crystal  theory  remark  formation energy per atom (E<sub>form</sub>) [eV atom⁻¹]
amorphous Co-Ti-Zr-Hf alloy (33 at.% Ti, 14 at.% Zr and 5 at.% Hf, balance Co)  ML-DFT (r2SCAN)  a learned potential made the glass  -0.1
a-Nb-S-La (31 at.% S and 26 at.% La, balance Nb)  ML-r²SCAN+rVV10  a learned potential made the glass  -1.0
amorphous Co-B-Ni-Zr alloy (27 at.% B, 7 at.% Ni and 7 at.% Zr, balance Co)  ML-DFT (r2SCAN)  a learned potential made the glass  -0.1
a-Si-Al-Mg-O (cation ratio Si:Al:Mg = 50:37:13)  ML-r²SCAN+rVV10  a learned potential made the glass  -3.0
a-Bi-Si-O (cation ratio Bi:Si = 58:42)  ML-r²SCAN+rVV10  a learned potential made the glass  -2.1
a-(Ge<sub>0.88</sub>Ti<sub>0.12</sub>)O<sub>2</sub>  ML-r²SCAN+rVV10  a learned potential made the glass  -1.9
amorphous Ta57Fe25Ti13La5 oxide  ML-r²SCAN+rVV10  a learned potential made the glass  -3.0
a-Si-Nb-P (21 at.% Nb and 6 at.% P, balance Si, ρ = 1.978 g/cm³)  ML-r²SCAN+rVV10  a learned potential made the glass  0.1
a-Y-O (37 at.% O, balance Y, ρ = 1.706 g/cm³)  ML-r²SCAN+rVV10  a learned potential made the glass  -2.2
a-Te-Sn-S (43 at.% Sn and 13 at.% S, balance Te)  ML-r²SCAN+rVV10  a learned potential made the glass  -0.1
amorphous Si76B24 oxynitride with 35% N  ML-r²SCAN+rVV10  a learned potential made the glass  -2.1
amorphous Si92Zr8 oxynitride with 8% N  ML-r²SCAN+rVV10  a learned potential made the glass  -2.8
a-Bi-S-Ge (27 at.% S and 5 at.% Ge, balance Bi)  ML-r²SCAN+rVV10  a learned potential made the glass  -0.1
a-Al-Ge-Si-O (cation ratio Al:Ge:Si = 39:37:24)  ML-r²SCAN+rVV10  a learned potential made the glass  -2.5
a-Zr-Ta-N-Cu (29 at.% Ta, 7 at.% N and 6 at.% Cu, balance Zr)  ML-DFT (r2SCAN)  a learned potential made the glass  -0.1
amorphous Ge35Se43Te22  ML-r²SCAN+rVV10  a learned potential made the glass  -0.1
a-Hf<sub>23.2</sub>Sc<sub>11.8</sub>Al<sub>3</sub>O<sub>48.3</sub>N<sub>13.6</sub>  ML-r²SCAN+rVV10  a learned potential made the glass  -3.2
a-Si-B-Mg-O (cation ratio Si:B:Mg = 76:18:6)  ML-r²SCAN+rVV10  a learned potential made the glass  -2.9
a-(Te<sub>0.68</sub>Si<sub>0.32</sub>)O<sub>2</sub>  ML-r²SCAN+rVV10  a learned potential made the glass  -1.7
amorphous Mo-B alloy (34 at.% B, balance Mo)  ML-DFT (r2SCAN)  a learned potential made the glass  0.0
amorphous As45Zr27Se28  ML-r²SCAN+rVV10  a learned potential made the glass  -0.7
a-Si<sub>0.286</sub>B<sub>0.714</sub>:H (37 at.% H, ρ = 2.325 g/cm³)  ML-r²SCAN+rVV10  a learned potential made the glass  0.2
amorphous La65Zr21Hf14 oxide  ML-r²SCAN+rVV10  a learned potential made the glass  -3.7
a-Se-As-Ge (27 at.% As and 24 at.% Ge, balance Se)  ML-r²SCAN+rVV10  a learned potential made the glass  -0.1
a-H-As-Sb (16 at.% As and 10 at.% Sb, balance H)  ML-r²SCAN+rVV10  a learned potential made the glass  -0.2
amorphous Ti58Si33P9  ML-DFT (r2SCAN)  a learned potential made the glass  -0.6
amorphous Hf83Fe17 oxide  ML-r²SCAN+rVV10  a learned potential made the glass  -3.5
a-Te-Si-Lu-Al-O (cation ratio Te:Si:Lu:Al = 54:24:16:6)  ML-r²SCAN+rVV10  a learned potential made the glass  -2.0
a-Sb-As-Ge (37 at.% As and 17 at.% Ge, balance Sb)  ML-r²SCAN+rVV10  a learned potential made the glass  0.1
a-Hf-Al-Nb-O (cation ratio Hf:Al:Nb = 78:14:8)  ML-r²SCAN+rVV10  a learned potential made the glass  -3.6
amorphous Ta60Al25S15 oxide  ML-r²SCAN+rVV10  a learned potential made the glass  -2.9
a-Cr-Hf-N (46 at.% Hf and 6 at.% N, balance Cr, ρ = 2.448 g/cm³)  ML-r²SCAN+rVV10  a learned potential made the glass  0.1